crystal, space group, theory, energy of formation including the spin-orbit interaction [eV per atom]
Ca3Au4, "R-3, no. 148", ML-DFT (r2SCAN), -0.81
Ca2CuRhO6, P21/c, ML-DFT (r2SCAN), -1.80
YNiAu, P-6m2, ML-DFT (r2SCAN), -0.57
KBiSb2Te7, "P21/c, no. 14", ML-r2SCAN+rVV10, -0.30